# Properties predicted by machine learning for materials that may not exist

ML-HSE06 predicts that vacancy-ordered layered perovskite caesium bismuth bromide has a predicted bandgap energy of 3.13 eV. ML-r²SCAN predicts that a neutral oxygen vacancy (V_{O}) in manganese(IV) oxide [#14] (O-rich) has a defect formation energy of 2.63 eV. ML-r²SCAN predicts that CaLa2Zn6Cu8Rh2 [P-62m] has a shear modulus of elasticity of 33.3 GPa. ML-r²SCAN predicts that Pd2B on CdSe(000-1) has an interfacial energy of 0.72 J m-2. ML-r²SCAN+U gives Cr4Cu8Ge7O24 [#164] a m_e* of 0.58 mₑ. ML-r²SCAN+rVV10 gives CHf2O2 [#31] a predicted bandgap energy of 0.13 eV. ML-r²SCAN predicts that 60.2Al2O3-18.5Y2O3-14.8SiO2-6.5Ta2O5 glass (mol%) (remark: a learned potential made the glass) has a form. energy of -3.24 eV atom⁻¹. ML-r²SCAN gives Ca4In2Ir3Ni15Si20Zr6 [#6] a predicted bandgap energy of 0.00 eV. ML-r²SCAN predicts that a dilute Mn solute in W [Pm-3n] has a solution energy E_sol (elemental solute reference) of 0.48 eV. ML-r²SCAN gives LuRe on amorphous ZrO2 (remark: a learned potential made the glass) a work of adhesion W_ad for rigid separation of 4.05 J m-2. ML-r²SCAN+rVV10 with HSE06 band edges gives P42/mnm MgF2(110) on Fd-3m Ge(110) a valence band step from the substrate to the film of -6.74 eV. ML-r²SCAN+rVV10 gives 1L WSi2N4 on a Zn(0001) electrode a work of adhesion W_adh for rigid separation of 0.38 J m-2.